Estimates from a network trained on simulations (not calculations)

ML-DFT (r2SCAN) predicts that ZrCu₄As₂PtO₁₀ (space group P1) (at 300 kelvin) has an isotopically pure lattice thermal conductivity of 1.56 W/(m K).

ML-r2SCAN+rVV10 with HSE06 band edges gives Co replacing Mg in magnesium cadmium selenide (Mg₂CdSe₃) (space group Cc) (at the chemical potential limit most favorable to the defect) (remark: further charges may be stable) a formation energy with Fermi level in mid gap of 0.23 eV.

ML-r2SCAN+U and PBEsol+U gives manganese aluminum chromium oxide (Mn₃Al₄Cr₂O₁₂) (space group C2/m) an electronic permittivity of 4.08.

ML-DFT (r2SCAN) predicts that a (100) slab of lithium strontium copper oxide (LiSrCuO₂) (space group C2/c) (from the bulk band edges) has an ionization energy of 3.31 eV.